| Compound | Theory | Remark | Young's modulus E [GPa] |
|---|---|---|---|
| amorphous Zr$_{0.44}$K$_{0.36}$P$_{0.13}$Na$_{0.07}$O$_{1.42}$ | ML-r2SCAN+rVV10 | a learned potential made the glass | 54 |
| amorphous Si$_{0.67}$P$_{0.16}$B$_{0.13}$Y$_{0.04}$O$_{1.995}$ | ML-r2SCAN+rVV10 | a learned potential made the glass | 57 |
| amorphous Fe$_{0.38}$W$_{0.11}$B$_{0.51}$ | ML-r2SCAN | a learned potential made the glass; the modulus is about 15% above a fully relaxed glass's | 242 |
| amorphous hafnium silicon zirconium oxynitride (Si/(Hf+Si+Zr) = 0.23, Zr/(Hf+Si+Zr) = 0.1, N/(N+O) = 0.22) | ML-r2SCAN+rVV10 | a learned potential made the glass | 141 |
| amorphous Zn41In39Sn20 oxide | ML-r2SCAN+rVV10 | a learned potential made the glass | 108 |
| amorphous Hf52Al48 oxynitride with 18% N | ML-r2SCAN+rVV10 | a learned potential made the glass | 162 |
| amorphous In48Bi29W23 oxide | ML-r2SCAN+rVV10 | a learned potential made the glass | 64 |
| amorphous Ni$_{0.48}$Y$_{0.34}$Co$_{0.18}$ | ML-r2SCAN | a learned potential made the glass; the modulus is about 15% above a fully relaxed glass's | 70 |
| amorphous In$_{0.81}$Te$_{0.12}$Ga$_{0.07}$O$_{1.56}$ | ML-r2SCAN+rVV10 | a learned potential made the glass | 99 |
| amorphous Hf$_{0.54}$Pb$_{0.33}$Lu$_{0.13}$O$_{1.605}$ | ML-r2SCAN+rVV10 | a learned potential made the glass | 80 |
| amorphous Sn$_{0.52}$Al$_{0.27}$Si$_{0.21}$O$_{1.865}$ | ML-r2SCAN+rVV10 | a learned potential made the glass | 118 |
| amorphous Zn$_{0.67}$In$_{0.29}$Si$_{0.04}$O$_{1.185}$ | ML-r2SCAN+rVV10 | a learned potential made the glass | 96 |
| amorphous Ta$_{0.45}$W$_{0.33}$Ti$_{0.13}$Mo$_{0.09}$ | ML-r2SCAN | a learned potential made the glass; the modulus is about 15% above a fully relaxed glass's | 153 |
| amorphous Sn$_{0.77}$Si$_{0.15}$In$_{0.08}$O$_{1.96}$ | ML-r2SCAN+rVV10 | a learned potential made the glass | 114 |
| amorphous Ga$_{0.15}$Sb$_{0.19}$S$_{0.66}$ | ML-r2SCAN+rVV10 | a learned potential made the glass | 24.3 |
| amorphous CH (atomic ratio C:H = 80:20, 2.624 g/cm3) | ML-r2SCAN+rVV10 | a learned potential made the glass | 460 |
| amorphous W$_{0.69}$Ni$_{0.23}$Ir$_{0.08}$ | ML-r2SCAN | a learned potential made the glass; the modulus is about 15% above a fully relaxed glass's | 210 |
| amorphous Pb40Ti32Nb16Si12 oxide | ML-r2SCAN+rVV10 | a learned potential made the glass | 53 |
| amorphous Cu$_{0.59}$Ba$_{0.25}$Ta$_{0.16}$ | ML-r2SCAN | a learned potential made the glass; the modulus is about 15% above a fully relaxed glass's | 35.7 |
| amorphous aluminum hafnium oxynitride (Hf/(Al+Hf) = 0.32, N/(N+O) = 0.11) | ML-r2SCAN+rVV10 | a learned potential made the glass | 161 |
| amorphous Al43Hf39Zr18 oxide | ML-r2SCAN+rVV10 | a learned potential made the glass | 150 |
| amorphous Co13Sb22Te65 | ML-r2SCAN+rVV10 | a learned potential made the glass | 24.4 |
| amorphous Si-C-H (31 at.% C and 25 at.% H, balance Si, 2.568 g/cm3) | ML-r2SCAN+rVV10 | a learned potential made the glass | 200 |
| amorphous Zr87Ni13 oxide | ML-r2SCAN+rVV10 | a learned potential made the glass | 138 |
| amorphous Si$_{0.39}$Al$_{0.35}$La$_{0.26}$O$_{1.695}$ | ML-r2SCAN+rVV10 | a learned potential made the glass | 85 |
| amorphous Si$_{0.94}$Bi$_{0.06}$O$_{1.97}$ | ML-r2SCAN+rVV10 | a learned potential made the glass | 63 |
| amorphous Te$_{0.6}$Al$_{0.3}$Zr$_{0.1}$O$_{1.85}$ | ML-r2SCAN+rVV10 | a learned potential made the glass | 60 |
| amorphous In$_{0.15}$Ge$_{0.1}$Sb$_{0.26}$S$_{0.49}$ | ML-r2SCAN+rVV10 | a learned potential made the glass | 30.1 |
| amorphous Ge$_{0.07}$As$_{0.47}$Te$_{0.46}$ | ML-r2SCAN+rVV10 | a learned potential made the glass | 20.9 |
| amorphous Sn$_{0.48}$Ge$_{0.32}$Zn$_{0.2}$O$_{1.8}$ | ML-r2SCAN+rVV10 | a learned potential made the glass | 102 |
| amorphous Hf$_{0.42}$Ge$_{0.19}$Se$_{0.39}$ | ML-r2SCAN+rVV10 | a learned potential made the glass | 75 |
| amorphous Si-N-H (29 at.% N and 10 at.% H, balance Si, 2.370 g/cm3) | ML-r2SCAN+rVV10 | a learned potential made the glass | 131 |